ML estimates for known or invented materials (not simulated directly).

[ML-r²SCAN+rVV10] CaZn2Bi2 (P-3m1): B0 = 44 GPa
[ML-r²SCAN+rVV10 with HSE06 band edges] SrZrO₃(101) (Pnma) contacted by Cr₃C₂(001) (Pnma) (remark: this method failed a lab check): n-type Schottky barrier height = 1.5 eV
[ML-r²SCAN+rVV10] TaN(101̄1) (P6̄m2)/SnO₂(101) (P4₂/mnm) interface (remark: this method failed a lab check): work of separation = 5.0 J/m²
[ML-DFT (r2SCAN)] B₆MoZr₂ (P6/mmm): shear modulus G = 218 GPa
[ML-hybrid DFT (HSE06)] F₄RbYb (I4₁/a): optical permittivity ε_opt = 2.1
[ML-DFT (r2SCAN)] F₂O₅Rb₁₂ (P4₂/mnm): shear modulus G = 8 GPa
[ML-DD-RSH-CAM] BiF₆Gd (Amm2), interstitial Gd (remark: further charges may be stable): (-/0) acceptor level above the valence band = 7.3 eV
[ML-HSE06+SOC] junction between InAs₁₋ₓSbₓ (x = 0.0625) and CdS₁₋ₓTeₓ (x = 0.6875), coherently strained to (001)-oriented InP (remark: this method failed a lab check): ΔEc (second layer relative to the first layer) = 0.6 eV
[ML-DFT (r2SCAN)] (111) Mg₃P₆Pt₂₀ surface (Fm3̄m): r2SCAN-calculated hydrogen adsorption energy ΔE_H = -0.6 eV
[ML-DFT (r2SCAN)] amorphous W18B68Ti14 (remark: a learned potential made the glass; the modulus is about 15% above a fully relaxed glass's): modulus of elasticity = 282 GPa
[ML-r²SCAN+rVV10] Mg₂Sc₄Se₉Sr (P3), single Sr ↔ Sc site swap, charge: 0: defect formation energy E_form of a closely spaced antisite pair = 1.3 eV
[ML-HSE06+SOC] junction between In₀.₃₁₂₅Al₀.₃₁₂₅Ga₀.₃₇₅As₀.₂₅P₀.₇₅ and AlₓGa₁₋ₓAs (x = 0.0625), coherently strained to (001)-oriented GaAs (remark: this method failed a lab check): ΔEv (first layer relative to the second layer) = -0.5 eV
[ML-DFT (r2SCAN)] AsBa₂LaO₆ (C2/m): optical permittivity ε_opt = 4.2
[ML-r²SCAN and r²SCAN+rVV10] SeSn₂Te (Pmc2₁): εs = 51
[ML-DFT (r2SCAN)] amorphous GaAgGeSe (atomic ratio Ga:Ag:Ge:Se = 21:14:42:23) (remark: a learned potential made the glass): zero-frequency dielectric constant = 25
[ML-r²SCAN with HSE06 band edges] PbZr(BO3)2 (R-3c), Ga on Pb's site, in the growth that favours it most (remark: further charges may be stable): formation energy with the Fermi level at midgap = 1.7 eV